Within ML-r2SCAN+U, Ti$_5$P$_3$O$_{12}$ (No. 15) is found to have a bulk elastic modulus of 127 GPa.

Within ML-r2SCAN+U, Li$_2$NiMn$_2$AlO$_8$ (No. 111) is found to have a bulk elastic modulus of 151 GPa.

SrCa$_3$Ni (No. 2) was studied in ML-r2SCAN+rVV10, where its bulk elastic modulus equals 18.9 GPa.

Within ML-DFT-r2SCAN, HgNa2SnTe4 (I-4) is found to have a bulk elastic modulus of 20.6 GPa.

Within ML-DFT-r2SCAN, Ti3Os2W3N7 (I4/mmm) is found to have a bulk elastic modulus of 351 GPa.

Within ML-DFT-r2SCAN, Ti4C3 (Pm-3m) is found to have a bulk elastic modulus of 212 GPa.

Mn2Zn7GeI4F16 (P21) was studied in ML-DFT-r2SCAN, where its bulk elastic modulus equals 38.4 GPa.

Within ML-DFT-r2SCAN, Ba$_2$AsN$_3$ (No. 36) is found to have a bulk elastic modulus of 75 GPa.

Ba$_3$Co$_6$Sn$_3$S$_{13}$ (No. 20) was studied in ML-DFT-r2SCAN, where its bulk elastic modulus equals 47.1 GPa.

Cd2SeS (P3m1) was studied in ML-r2SCAN+rVV10, where its bulk elastic modulus equals 57 GPa.

Within ML-DFT-r2SCAN, YScGa$_6$ (No. 187) is found to have a bulk elastic modulus of 80 GPa.

CuNbZrS4 (I-4) was studied in ML-DFT-r2SCAN, where its bulk elastic modulus equals 66 GPa.

YCdSnAsO$_7$ (No. 164) was studied in ML-DFT-r2SCAN, where its bulk elastic modulus equals 170 GPa.

La3MnH3 (P4/mmm) was studied in ML-DFT-PBEsol, where its bulk elastic modulus equals 56 GPa.

Within ML-DFT-PBEsol, Sn$_5$Se$_4$ (No. 87) is found to have a bulk elastic modulus of 41.9 GPa.

Within ML-DFT-r2SCAN, Ca5Ir2In (I4/mcm) is found to have a bulk elastic modulus of 43.9 GPa.